SnSrLi2GeTe4 [No. 8] by ML-r2SCANh -> electronic part of the relative permittivity (ε_el) 10.5
Ni7CoMn8P8 [No. 8], (001) facet by ML-DFT-PBEsol -> work function Φ 4.43 eV
Al0.47Si0.44Nb0.09O1.81 glass by ML-DFT-r2SCAN (remark: a learned potential made the glass) -> zero-frequency dielectric constant 6.36
Pb0.5Ba0.5ZrO3–PbZrO3 heterointerface grown on SrSnO3(001) by an ML model of a dielectric-dependent hybrid with spin–orbit coupling (remark: this method failed a lab check) -> hole barrier from Ba0.5Pb0.5ZrO3 into PbZrO3 -0.20 eV